# Properties predicted by machine learning (not calculations)

| crystal | space group | case | theory | remark | result |
|---|---|---|---|---|---|
| RbAgSe4 | #19 | antimony-for-selenium substitution (SbSe) | ML-r2SCAN+rVV10 with HSE06 band edges | further charges may be stable | charge-state transition level (+/0) referenced to the VBM 0.5 eV |
| Na2Hf5N6 | #166 | - | ML-r²SCAN | - | bulk resistivity at room temperature 32 μΩ cm |
| Ba2Cu3 | Cmcm | - | ML-r²SCAN | - | modulus of elasticity in shear 12 GPa |
| Gd3Al5O12 | Ia-3d | at 300 K | ML-r²SCAN | - | kL (no isotope scattering) 9 W m⁻¹ K⁻¹ |